Machine-learning estimates for known or invented materials (not simulated directly):

With ML-r²SCAN+rVV10, we obtain for Sc(0001) on W-ended W2B(001) (CuAl2 structure) a vertical distance across the interface of 2.38 angstrom.
With ML-r²SCAN+rVV10, we obtain for Pd(001) on Mo-ended Mo2B(001) (CuAl2 structure) a vertical distance across the interface of 2.07 angstrom.
With ML-r²SCAN+rVV10, we obtain for Ag(001) on aluminium diboride-structured ScB2(10−11) a vertical distance across the interface of 2.10 angstrom.
Calculations on Rh(111) on ZrO2(110) (polar orthorhombic hafnia type) with ML-r²SCAN+rVV10 yield a vertical distance across the interface of 2.06 angstrom.
Calculations on Pt3Sn(111) on TiSi2(111) (C54 structure) with ML-r²SCAN+rVV10 yield a vertical distance across the interface of 1.53 angstrom.
Calculations on Pb(001) on lithium metasilicate-structured Li2SiO3(100) with ML-r²SCAN+rVV10 yield a vertical distance across the interface of 3.04 angstrom.
With ML-r²SCAN+rVV10, we obtain for Al(001) on Ti-terminated 211 MAX-structured Ti2SC(0001) a vertical distance across the interface of 2.22 angstrom.
With ML-r²SCAN+rVV10, we obtain for Cu(111) on ζ-Fe2N-structured Mo2C(110) a vertical distance across the interface of 1.77 angstrom.
Calculations on Sc(0001) on TiO2(101) (rutile type) with ML-r²SCAN+rVV10 yield a vertical distance across the interface of 1.07 angstrom.
Calculations on Zn(0001) on C(110) (diamond type) with ML-r²SCAN+rVV10 yield a vertical distance across the interface of 1.88 angstrom.
With ML-r²SCAN+rVV10, we obtain for Cu3Au(111) on orthorhombic perovskite-structured YAlO3(100) a vertical distance across the interface of 2.06 angstrom.
With ML-r²SCAN+rVV10, we obtain for Mo(110) on AlN(11−20) (wurtzite structure) a vertical distance across the interface of 2.01 angstrom.
With ML-r²SCAN+rVV10, we obtain for Pb(001) on C-terminated antiperovskite-structured Ti3AlC(001) a vertical distance across the interface of 2.27 angstrom.
Calculations on Fe(110) on anti-rutile-structured Ti2N(110) with ML-r²SCAN+rVV10 yield a vertical distance across the interface of 1.65 angstrom.
With ML-r²SCAN+rVV10, we obtain for Ni(001) on molybdenum disilicide-structured MoSi2(101) a vertical distance across the interface of 1.56 angstrom.
With ML-r²SCAN+rVV10, we obtain for Au(111) on Ti-ended Ti5Si3(0001) (Mn5Si3 structure) a vertical distance across the interface of 1.48 angstrom.